1. Cu3Al10 (P63/mmc): ML-r2SCAN meta-GGA mean linear CTE at 300 K 15.8 ppm/°C
2. a-SiO<sub>2</sub>/(Lu,Pa)O<sub>x</sub>/a-HfO<sub>2</sub> (Lu:Pa = 75:25 in the interlayer): ML-r2SCAN meta-GGA (remark: a learned potential made the glass; this method failed a lab check; the HfO2 is largely crystalline) gate threshold voltage shift -0.128 V
3. MgCd<sub>3</sub>O<sub>4</sub> (#215), F<sub>i</sub>: an ML model of the study of a defect (r²SCAN, against HSE06's band edges, with one trapped carrier's self-interaction removed) (remark: further charges may be stable) mid-gap defect formation energy in the most favourable chemical-potential limit 2.19 eV
4. KGaP4Au4S14 (C2/c): ML-r2SCAN meta-GGA estimated electronic band gap 2.09 eV
5. Y<sub>2</sub>MgS<sub>5</sub> (#31), at 300 K: ML-r²SCAN+rVV10 monoisotopic lattice thermal conductivity 2.77 W/(m·K)
6. Be<sub>2</sub>PdO<sub>3</sub> (#71): ML-HSE06 hybrid DFT estimated electronic band gap 2.07 eV
7. Sb<sub>2</sub>Te<sub>3</sub> monolayer supported on Td-MoTe<sub>2</sub>: ML-r²SCAN+rVV10 with HSE06 band edges (remark: this method failed a lab check) n-type Schottky barrier height 0.32 eV
8. (101) Ti<sub>5</sub>Mn<sub>4</sub> surface (#25): ML-r2SCAN meta-GGA work function Φ 3.66 eV
9. Pm-3m ScAl3(111) on Pmc21 ScAlN2(010) [wurtzite (10-10)], fit 2: ML-r²SCAN+rVV10 (remark: this method failed a lab check) interfacial work of separation 2.01 J m⁻²
10. KN<sub>3</sub>(100) (I4/mcm)/BeTe(110) (F-43m) interface: ML-r²SCAN+rVV10 with HSE06 band edges valence band lineup (KN<sub>3</sub> measured from BeTe) -2.72 eV
11. Co(100) (Fm-3m) grown on KF(100) (Fm-3m): ML-r²SCAN+rVV10 (remark: this method failed a lab check) interfacial work of separation 0.40 J m⁻²
12. Y<sub>2</sub>WN<sub>4</sub> (#14): ML-r2SCAN meta-GGA average electron effective mass 1.46 m0
13. non-crystalline Ga<sub>0.67</sub>Ta<sub>0.33</sub>O<sub>x</sub>: ML-r²SCAN+rVV10 (remark: a learned potential made the glass) Young modulus 95 GPa
14. Os(0001) on WB(112) (α-MoB structure): ML-r²SCAN+rVV10 (remark: this method failed a lab check) interfacial work of separation 5.07 J m⁻²
15. CaBi6S4 (Cmc21): ML-r²SCAN+D4 incompressibility 30.3 GPa
16. Sc4Zn4Ga3Ni3 (Cm): ML-r2SCAN meta-GGA Drude plasma frequency 3.18 eV
17. (132) Ba<sub>3</sub>SrCo<sub>4</sub>O<sub>12</sub> surface (#25): ML-r2SCAN meta-GGA ionization potential 4.61 eV
18. BeCa<sub>2</sub>ZnSe<sub>4</sub> (#82), Fe<sub>Ca</sub>: ML-r²SCAN+rVV10 with HSE06 band edges (remark: further charges may be stable) acceptor ionization energy (0/-1) 2.69 eV
19. amorphous Zn42Zr31Ga27 oxide: ML-r²SCAN+rVV10 (remark: a learned potential made the glass) Young modulus 109 GPa
20. SmPdBi (#62): ML-r2SCAN meta-GGA plasma energy ħω_p (r2SCAN) 1.32 eV
21. CsNpWO6 (Imma): ML-r²SCAN0 static relative permittivity 35.3
22. Ir(001)/OsB<sub>2</sub>(210) (ruthenium diboride structure) interface: ML-r²SCAN+rVV10 (remark: this method failed a lab check) interfacial work of separation 4.50 J m⁻²
23. CsRbH4N6O18 (C2/m): ML-r²SCAN+rVV10 (remark: without LO-TO splitting) maximum zone-center phonon frequency (no LO-TO splitting) 2882 cm⁻¹
24. Ca6Mg2Zr3TiO16 (I4mm): ML-r²SCAN+rVV10 (remark: without LO-TO splitting) maximum zone-center phonon frequency (no LO-TO splitting) 789 cm⁻¹
25. Mg<sub>0.75</sub>Zn<sub>0.25</sub>S/Ga<sub>0.6875</sub>In<sub>0.3125</sub>P heterojunction, coherently strained to (001)-oriented GaAs: ML-HSE06 + spin-orbit coupling (remark: this method failed a lab check) valence band lineup (Zn<sub>0.25</sub>Mg<sub>0.75</sub>S measured from In<sub>0.3125</sub>Ga<sub>0.6875</sub>P) -1.82 eV
26. Fe (#229), Ru at infinite dilution: ML-r2SCAN meta-GGA solution energy relative to the elemental solute 0.37 eV
27. Rb2Sn (P63/mmc), (10-13) surface: ML-r²SCAN+rVV10 work function Φ 1.90 eV
28. ScGa3 on ZnO(000-1): ML-r²SCAN with HSE06 band edges (remark: this method failed a lab check) n-type Schottky barrier height -0.04 eV
29. non-crystalline Ga–Al–Te (34 at.% Ga, 3 at.% Al and 63 at.% Te): ML-r²SCAN+rVV10 (remark: a learned potential made the glass) density 5.30 g/cm^3
30. C6H7AuN4 (P-1): ML-r²SCAN+rVV10 incompressibility 14.0 GPa
31. Re(0001)/SrF<sub>2</sub>(111) (fluorite structure) interface: ML-r²SCAN+rVV10 with HSE06 band edges n-type Schottky barrier height 3.38 eV
32. Y<sub>2</sub>OSe<sub>2</sub> (#62), Se<sub>O</sub>: ML-HSE06 hybrid DFT (remark: further charges may be stable) acceptor ionization energy (0/-1) 2.59 eV